Crystal & Symmetry & Theory & Electron polaron mass [m_e] \\
\hline
In2SiPbO7 & P-3m1, trigonal & ML-r²SCAN & 0.344 \\
Hg3(BO3)F3 & P63/m, hexagonal & ML-r²SCAN & 0.74 \\